Estimates, from a fitted model

For each compound: ML-estimated formation energy [eV/atom]; ML-estimated average volume per atom [Å³]; ML-estimated incompressibility [GPa]; ML-estimated highest phonon frequency [cm-1]; ML-estimated thermal expansion coefficient [10⁻⁶/K]
Cd2AsHO5 -1.4 12.7 73 2100 7.9
MnZn2 -0.09 14.5 90 240 20.3
RbCaBr3 (No. 194) -2.3 35 17 210 34.2
SrTeSe4 -0.75 29 29 230 17.6
Nd2Pd2.46Mg0.54 (No. 127) -0.8 22 76 200 15.0
TlP 0.00 26 55 300 7.9
Zn3Bi2 -0.02 26 46 180 16.5
NiO2 -0.77 9.8 75 650 9.4
Ga4PtO8 -1.8 10.6 200 770 6.9
CrTe3 -0.27 27 39 230 13.8
BaSb -1.1 41 31 150 15.8
K5Se3 -1.3 33 22 170 30.7
LaInS5 -1.2 23 42 420 12.7
O0.56Se0.44 -0.71 17.0 24 760 30.9
Ho3AsO7 -3.3 12.9 150 860 8.1
Cu0.95Fe0.05S -0.29 17.1 80 370 11.1